ML estimates for materials that may not exist (not first-principles results)

NiW/a-HfSiO₄ stack, with 7 O/nm² at the interface by ML-r²SCAN (remark: a learned potential made the glass; this method failed a lab check) -> Φm,eff 5.17 eV
triiron silicide/a-SiO₂ stack by ML-r²SCAN (remark: a learned potential made the glass; this method failed a lab check) -> Φm,eff 4.30 eV
crystalline NbAlN2 on amorphous HfSiO4 with 7 O/nm² between them by ML-r²SCAN (remark: a learned potential made the glass; this method failed a lab check) -> Φm,eff 4.99 eV
largely disordered Tl3Ni on amorphous HfO2 by ML-r²SCAN (remark: a learned potential made the glass; this method failed a lab check) -> Φm,eff 3.91 eV
WMn on amorphous Al2O3 by ML-r²SCAN (remark: a learned potential made the glass; this method failed a lab check) -> Φm,eff 4.10 eV
crystalline V3AlN4 on amorphous Al2O3 by ML-r²SCAN (remark: a learned potential made the glass; this method failed a lab check) -> Φm,eff 3.61 eV
AgY/a-HfO₂ stack by ML-r²SCAN (remark: a learned potential made the glass; this method failed a lab check) -> Φm,eff 3.32 eV
CoNb on amorphous HfO2 with 2 O/nm² between them by ML-r²SCAN (remark: a learned potential made the glass; this method failed a lab check) -> Φm,eff 4.02 eV